Estimated by a model fitted to DFT

a film of KF (100) (Fm-3m) on Sn2S3 (001) (Pnma) was studied in ML-r2SCAN+rVV10, where its work of separation equals 0.19 J/m².

Within ML-r2SCAN+rVV10, P6/mmm ZrB2(0001) on P63/mmc CuAlO2(10-10) (remark: this method failed a lab check: work of separation) is found to have a work of separation of 2.54 J/m².

Pnma HfSi(110) on P63mc AlN(11-20) was studied in ML-r2SCAN+rVV10 (remark: this method failed a lab check: work of separation), where its work of separation equals 1.69 J/m².

Within ML-r2SCAN+rVV10, a film of Mo2N (001) (I41/amd) on MgSe (100) (Fm-3m) (remark: this method failed a lab check: work of separation) is found to have a work of separation of 1.17 J/m².

a film of LaSF (001) (P4/nmm) on ScAlN2 (110) (Pmc21) [wurtzite (10-10)] was studied in ML-r2SCAN+rVV10, where its work of separation equals 1.01 J/m².

a film of ZrB12 (111) (Fm-3m) on TaNi2 (112) (I4/mmm) was studied in ML-r2SCAN+rVV10, where its work of separation equals 5.37 J/m².

Within ML-r2SCAN+rVV10, a film of Ru (0001) (P63/mmc) on Al2Ge2O7 (11-1) (C2/c) (remark: this method failed a lab check: work of separation) is found to have a work of separation of 1.25 J/m².

Fm-3m LaMg3(100) on R-3m Bi2GeTe4(0001) was studied in ML-r2SCAN+rVV10 (remark: this method failed a lab check: work of separation), where its work of separation equals 1.78 J/m².

a film of Sb2Se3 (101) (Pnma) on InP (100) (F-43m) was studied in ML-r2SCAN+rVV10, where its work of separation equals 0.63 J/m².

a film of TaC (100) (Fm-3m) on LaYO3 (001) (Pnma) was studied in ML-r2SCAN+rVV10 (remark: this method failed a lab check: work of separation), where its work of separation equals 1.52 J/m².

C2/c Ta6S(100) on Cmc21 Si2N2O(100) was studied in ML-r2SCAN+rVV10 (remark: this method failed a lab check: work of separation), where its work of separation equals 3.33 J/m².

Within ML-r2SCAN+rVV10, a film of SnO2 (100) (P42/mnm) on Si2N2O (110) (Cmc21) is found to have a work of separation of 2.09 J/m².

a film of YSi2 (11-20) (P6/mmm) on Hf5Si3 (0001) (P63/mcm) was studied in ML-r2SCAN+rVV10, where its work of separation equals 2.95 J/m².

a film of PdCu3 (110) (Pm-3m) on BaZnF4 (010) (Cmc21) was studied in ML-r2SCAN+rVV10 (remark: this method failed a lab check: work of separation), where its work of separation equals 0.54 J/m².

Within ML-r2SCAN+rVV10, a film of NbPd3 (101) (I4/mmm) on SrPd5 (10-10) (P6/mmm) is found to have a work of separation of 4.95 J/m².

Within ML-r2SCAN+rVV10, a film of Sc2C (01-11) (P-3m1) on TaRu (111) (P4/mmm) is found to have a work of separation of 3.47 J/m².